Properties predicted by machine learning (not calculations).

We ran ML-r2SCAN with HSE06 band edges on a C_N center in GaN (P6₃mc, no. 186) (remark: further charges may be stable) and found that its trap level Et − Ev (1+/0) is 0.29 eV. We ran ML-HSE06 hybrid DFT on O vacancy in Mg3Al4O9 (P-1) (remark: further charges may be stable) and found that its trap level Et − Ev (1+/0) is 3.97 eV.